Estimated by a model fitted to DFT

Crystal  Functional  Remark  W_sep [J/m2]
Pm-3m ScAl3(100) on P4/nmm ZrS(001)  estimated r²SCAN+rVV10  -  0.96
B1 CdO(100) covered by Chevrel-phase Mo₃Te₄(10-11)  estimated r²SCAN+rVV10  this method failed a lab check: work of separation  0.56
Fm-3m PtIn2(111) on P42/mnm CrO2(101)  estimated r²SCAN+rVV10  -  1.43
orthorhombic MgSiN₂(010) covered by t-HfO₂(001)  estimated r²SCAN+rVV10  -  3.05
tetragonal SrTiN₂(001) covered by B2 NdZn(100)  estimated r²SCAN+rVV10  this method failed a lab check: work of separation  1.25
P42/mnm IrO2(110) on P63/mmc Zr(10-11)  estimated r²SCAN+rVV10  -  6.9
Au(001) on WSi2(110) (molybdenum disilicide structure)  estimated r²SCAN+rVV10  this method has passed no lab check, and failed one on pairs that react  2.68
P63/mmc Nb2AlC(0001) on R-3m PdCoO2(01-15)  estimated r²SCAN+rVV10  -  4.36